Surrogate-model predictions

compound  space group  case  theory  remark  result
monoclinic ZrO2  -  W atom occupying a Zr lattice site complexed with a Ga atom occupying a Zr lattice site  ML-predicted HSE06 hybrid DFT  -  complex binding energy (Ga_Zr (q = -1) + W_Zr (q = 0) → (Ga_Zr-W_Zr) (q = -1), isolated defects minus complex) 0.15 eV
3C-SiC  F-43m  F_i diffusion, q = +1  surrogate r2SCAN meta-GGA  -  migration barrier 2.31 eV
zincblende AlAs  F-43m  vanadium at an interstitial site complexed with H at an interstitial site  estimated HSE06 hybrid DFT  -  complex binding energy (H_i (q = -1) + vanadium_i (q = +1) → (H_i-vanadium_i) (q = 0), isolated defects minus complex) 1.16 eV
rhombohedral LaAlO3  R-3c  O vacancy complexed with an Ag atom occupying an Al lattice site  ML-predicted HSE06 hybrid DFT  shallow levels aren't counted  (0/-) defect level above the top of the valence band 3.86 eV
theta-Al2O3  -  H at an interstitial site complexed with a Cl atom occupying an O lattice site  ML-HSE06 hybrid DFT  shallow levels aren't counted  (2+/0) defect level above the top of the valence band 3.75 eV
InGaZnO4  P2/m  P atom occupying an O lattice site complexed with a Mg atom occupying a Ga lattice site, chemically ordered alloy  surrogate HSE06 hybrid DFT  -  complex binding energy (Mg_Ga (q = -1) + P_O (q = 0) → (Mg_Ga-P_O) (q = -1), isolated defects minus complex) -0.12 eV
bulk 2H-WSe2  P63/mmc  Te_i diffusion, q = 0  estimated r2SCAN meta-GGA  -  migration barrier 1.17 eV
wurtzite ZnO  -  In atom occupying a Zn lattice site complexed with a Ge atom occupying a Zn lattice site  ML-estimated HSE06 hybrid DFT  shallow levels aren't counted  (2+/+) defect level above the top of the valence band 1.98 eV
zircon (ZrSiO4)  -  Sn atom occupying a Zr lattice site complexed with a F atom occupying an O lattice site  ML-HSE06 hybrid DFT  -  complex binding energy (neutral defects, isolated defects minus complex) 1.31 eV
2H-WS2  P63/mmc  Na on W's site next to a vacancy of S  surrogate HSE06 hybrid DFT  shallow levels aren't counted  (2-/3-) defect level above the top of the valence band 1.3 eV
diamond-cubic Ge  -  Na at an interstitial site complexed with a monovacancy  ML-HSE06 hybrid DFT  shallow levels aren't counted  (0/-) defect level above the top of the valence band 0.08 eV
zincblende GaP  -  Fe at an interstitial site complexed with an Ag atom occupying a Ga lattice site  ML-estimated HSE06 hybrid DFT  shallow levels aren't counted  (-/2-) defect level above the top of the valence band 1.96 eV